Predictions of a model fitted to DFT for known or invented materials:

ML-HSE06 hybrid DFT predicts that trigonal Y2SiAt2 (P-3m1, No. 164) has a predicted E_gap of 0.30 eV. ML-HSE06 hybrid DFT gives Na2V(PO4)F2 (Pnma) a predicted E_gap of 3.28 eV. ML-HSE06 hybrid DFT gives hexagonal SrZr2O5 (P63, No. 173) a predicted E_gap of 5.09 eV. ML-HSE06 hybrid DFT gives Ni13Ga2 (P-31m) a predicted E_gap of 0.00 eV. an ML model of an optimally tuned hybrid with spin-orbit coupling gives tetragonal AgLiIn2S4 (I-4, No. 82) a predicted E_gap of 2.74 eV. ML-HSE06 hybrid DFT gives rhombohedral Cr3Se8 (R-3, No. 148) a predicted E_gap of 0.00 eV. ML-HSE06 hybrid DFT predicts that orthorhombic Cu2Zr2S5 (Cmce, No. 64) has a predicted E_gap of 1.11 eV. ML-HSE06 hybrid DFT gives tetragonal HfZr2Ni4Bi4 (I-42m, No. 121) a predicted E_gap of 0.68 eV.